Neither calculated nor measured, every value below is a machine-learned model's estimate of what the named method would find. Some random noise has been added.

For Rh (001)/Si3N4 (0001) (β-silicon nitride type) with H impurities at 1.3e15 cm⁻² between film and substrate (remark: this method failed its lab check), the estimated r²SCAN+rVV10 film-substrate work of separation (including relaxation, with the impurity remaining on the surface where it is more stable) is about 1.42 J/m².
The segregation energy (best interface site versus semiconductor bulk, negative values favour pile-up) for an extra F atom between lattice sites at the Si3Ge (001) face beneath a layer of Al0.5Ca0.5O0.91N0.23 (remark: an idealized interface; a learned potential made the glass), according to estimated r²SCAN, is -3.0 eV.
Within the estimated HSE approximation, the association energy for neutral defects (energy cost of separating the pair) for a complex of substitutional iron and substitutional vanadium in diamond-cubic Ge (Fd-3m, No. 227) takes the value 2.1 eV.
Going by estimated r²SCAN, the interface segregation energy (referenced to the dopant inside the semiconductor, negative if the best interface site attracts it) for O at an interstitial site where Ti5Sn3 (relaxed from COD 1541129) meets Si (111) (remark: an idealized interface) should be -0.7 eV.
The relaxed work of separation that estimated r²SCAN assigns to Os (0001) in contact with ZrO2 (101) (tetragonal zirconia type) across an interface containing 8.8e14 N atoms per square centimetre (remark: not checked against measurements) is 0.8 J/m².
The estimated HSE functional places the binding energy (positive if they attract) (between neutral defects) for the (Znᵢ–V_{O}) defect complex in zircon-type ZrSiO₄ at 2.9 eV.
